Estimated by a model fitted to DFT

* bixbyite diindium trioxide (Ia-3, no. 206), Hf-S pair (Hf_In–S_O): ML-hybrid DFT (HSE06) (remark: shallow levels aren't counted) (+5/+3) transition level above the valence band 0.54 eV
* monoclinic hafnium(IV) oxide, As-O pair (As_Hf–O_Hf): estimated hybrid DFT (HSE06) (remark: shallow levels aren't counted) (-5/-7) transition level above the valence band 5.38 eV
* ceria (ceric oxide) (Fm-3m, no. 225), As-Ti pair (As_O–Ti_Ce): ML-predicted hybrid DFT (HSE06) (remark: shallow levels aren't counted) (+1/-1) transition level above the valence band 2.14 eV
* β-trisilicon tetranitride, Hf-Li pair (Hf_Si–Li_i): surrogate hybrid DFT (HSE06) binding energy Eb ((Hf_Si-Li_i)′′ from Hf_Si′ + Li_i′, positive means attraction) 0.83 eV